Rough figures, taken from calculations and perturbed at random

* alpha-Al2O3 (space group R-3c), Ca on Al's site next to Mg on Al's site: approximate HSE E$_b$ for $\mathrm{Ca_{Al}}^{0}$ + $\mathrm{Mg_{Al}}^{0}$ → ($\mathrm{Ca_{Al}}$–$\mathrm{Mg_{Al}}$)$^{0}$ (positive if bound) 0.96 eV
* 2H-AlN, ($\mathrm{Si_{Al}}$–$\mathrm{N_{i}}$) defect complex: approximate HSE E$_b$ for $\mathrm{Si_{Al}}^{+}$ + $\mathrm{N_{i}}^{+}$ → ($\mathrm{Si_{Al}}$–$\mathrm{N_{i}}$)$^{2+}$ (positive if bound) -0.79 eV
* monoclinic HfO2 (space group P21/c), Al on Hf's site next to N on O's site: approximate HSE (remark: Al_Hf–N_O(+4) has rearranged away from the named sites) E$_b$ for $\mathrm{Al_{Hf}}^{0}$ + $\mathrm{N_{O}}^{4+}$ → ($\mathrm{Al_{Hf}}$–$\mathrm{N_{O}}$)$^{4+}$ (positive if bound) 3.15 eV
* baddeleyite (ZrO$_2$), ($\mathrm{Hf_{Zr}}$–$\mathrm{La_{Zr}}$) defect complex: approximate HSE (remark: the host may rearrange around Hf_Zr–La_Zr(+1); the host may rearrange around La_Zr(+1)) E$_b$ for $\mathrm{Hf_{Zr}}^{0}$ + $\mathrm{La_{Zr}}^{+}$ → ($\mathrm{Hf_{Zr}}$–$\mathrm{La_{Zr}}$)$^{+}$ (positive if bound) -0.32 eV